Calculated results with some random noise added

Task: estimate the approximate HSE06 result for the Y_Hf-Y_Zr pair in HfZrO4 (Pc) (an ordered alloy) (remark: the host may rearrange around Y_Hf–Y_Zr(+2); the host may rearrange around Y_Hf(+1); the host may rearrange around Y_Zr(+1)).
Answer: binding energy (positive if they attract) (Y_Hf(+1) + Y_Zr(+1) → Y_Hf–Y_Zr(+2)) 0.56 eV

Task: estimate the approximate HSE06 result for W on Hf's site next to a vacancy of Hf in monoclinic HfO2 (remark: the host may rearrange around W_Hf–v_Hf(0); W_Hf–v_Hf can rearrange into a lower defect; the host may rearrange around v_Hf(0)).
Answer: neutral-state association energy 3.68 eV

Q: What does approximate HSE06 give for substitutional Zr on the Al site directly beside Ga occupying one Al site in α-Al2O3?
A: The binding energy (positive if they attract) (Ga_Al(0) + Zr_Al(-1) → Ga_Al–Zr_Al(-1)) is 1.06 eV.

Q: What does approximate HSE06 give for interstitial Ge in charge state 0 in 4H-SiC?
A: The hopping barrier for long-range diffusion (within the (0 0 1) plane) is 1.91 eV.

Task: estimate the approximate HSE06 result for the B_Si-V_N pair in beta-Si3N4 (remark: B_Si–v_N(-2) has rearranged away from the named sites; B_Si–v_N(-4) can rearrange into a lower defect; the host may rearrange around B_Si–v_N(-4); B_Si–v_N(-4) may not be converged).
Answer: thermodynamic charge transition level (-2/-4) from the valence band 5.96 eV

Task: estimate the approximate HSE06 result for a vacancy on the N sublattice with O occupying one N site as its nearest neighbour in wurtzite AlN (P63mc).
Answer: +2/+1 ionization level above the VBM 3.77 eV

Task: estimate the approximate HSE06 result for the Al_Si-P_Si pair in hafnon, HfSiO4.
Answer: binding energy, neutral complex from neutral partners 6.55 eV

Q: What does approximate HSE06 give for F on O's site next to N on O's site in bixbyite Sc2O3?
A: The charge-conserving binding energy for F_O(-1) + N_O(-1) → F_O–N_O(-2) is 0.29 eV.